Estimates for ideal, clean interfaces

Hf2S(0001) grown on Mn5Ge3(10-10); ML-predicted r2SCAN+rVV10; work per unit area to separate the interface into two free surfaces: 3.54 J/m²
NiAl(110) deposited on LiGaO2(010) (β-NaFeO2 type); ML-predicted r2SCAN+rVV10 (remark: this method failed a lab check: a work of adhesion's change between two substrates); reversible work per unit area to separate the interface into two free surfaces: 1.56 J/m²
Ti2N(111) grown on Ti5Se4(110); ML-predicted r2SCAN+rVV10; work per unit area to separate the interface into two free surfaces: 2.07 J/m²
P63/mmc PtSn(10-10) on I4mm BaSrTi2O6(110) [perovskite (100)]; ML-predicted r2SCAN+rVV10 (remark: this method failed a lab check: work of separation); work per unit area to separate the interface into two free surfaces: 0.97 J/m²
Zr(0001) on Nb2C(01−11) (anti-CdI2 structure); ML-predicted r2SCAN+rVV10 (remark: this method has passed no lab check, and failed one on pairs that react); reversible work per unit area to separate the interface into two free surfaces: 4.02 J/m²
Ti8C5(01-15) grown on InP(110); ML-predicted r2SCAN+rVV10 (remark: this method failed a lab check: work of separation); work per unit area to separate the interface into two free surfaces: 2.23 J/m²
TiB2(0001) grown on BaI2(001); ML-predicted r2SCAN+rVV10 (remark: this method failed a lab check: work of separation); work per unit area to separate the interface into two free surfaces: 1.2 J/m²
Pm-3m SrHg(110) on Pm-3m PaIr3(100); ML-predicted r2SCAN+rVV10; work per unit area to separate the interface into two free surfaces: 2.96 J/m²
Tl(0001) deposited on Si3N4(10−10) (α-silicon nitride structure); ML-predicted r2SCAN+rVV10 (remark: this method failed its lab check); reversible work per unit area to separate the interface into two free surfaces: 1.08 J/m²
Pt(111) grown on Zr2Si(101); ML-predicted r2SCAN+rVV10; work per unit area to separate the interface into two free surfaces: 5.25 J/m²
P63/mmc V2AlC(0001) on F-43m BN(111)A; ML-predicted r2SCAN+rVV10 (remark: this method failed a lab check: work of separation); work per unit area to separate the interface into two free surfaces: 4.33 J/m²
TaN(10-10) [P-6m2] grown on LaInO3(100); ML-predicted r2SCAN+rVV10 (remark: this method failed a lab check: work of separation); work per unit area to separate the interface into two free surfaces: 1.58 J/m²
Pd(100) grown on KF(100); ML-predicted r2SCAN+rVV10 (remark: this method failed a lab check: work of separation); work per unit area to separate the interface into two free surfaces: 0.44 J/m²
MgAg(110) grown on Cu2ZnGeS4(110); ML-predicted r2SCAN+rVV10 (remark: this method failed a lab check: work of separation); work per unit area to separate the interface into two free surfaces: 0.9 J/m²
P-4m2 InGaAs2(100) [zincblende (110)] on I-42d CuAlTe2(001); ML-predicted r2SCAN+rVV10; work per unit area to separate the interface into two free surfaces: 0.79 J/m²
Rh(001) deposited on NiGe(111) (MnP type); ML-predicted r2SCAN+rVV10 (remark: this method has passed no lab check, and failed one on pairs that react); reversible work per unit area to separate the interface into two free surfaces: 4.26 J/m²
CoPt(100) grown on Ru2B3(10-10); ML-predicted r2SCAN+rVV10; work per unit area to separate the interface into two free surfaces: 4.04 J/m²
CsS(101) grown on Li2Se(110); ML-predicted r2SCAN+rVV10; work per unit area to separate the interface into two free surfaces: 0.4 J/m²
InAs(110) grown on FeGa3(101); ML-predicted r2SCAN+rVV10; work per unit area to separate the interface into two free surfaces: 1.87 J/m²
ScSb(100) grown on LaRh(010); ML-predicted r2SCAN+rVV10; work per unit area to separate the interface into two free surfaces: 1.2 J/m²
Pm-3m HoTl(110) on C2/m AlNbO4(110); ML-predicted r2SCAN+rVV10 (remark: this method failed a lab check: work of separation); work per unit area to separate the interface into two free surfaces: 1.88 J/m²
Ce(001) on Hf-ended SrHfO3(010) (orthorhombic perovskite structure); ML-predicted r2SCAN+rVV10 (remark: this method failed a lab check: a work of adhesion's change between two substrates); reversible work per unit area to separate the interface into two free surfaces: 1.75 J/m²
Ce(111) deposited on WSi2(110) (molybdenum disilicide type); ML-predicted r2SCAN+rVV10 (remark: this method has passed no lab check, and failed one on pairs that react); reversible work per unit area to separate the interface into two free surfaces: 3.08 J/m²
Pd5B2(100) grown on Hf3Ge(110); ML-predicted r2SCAN+rVV10; work per unit area to separate the interface into two free surfaces: 4.56 J/m²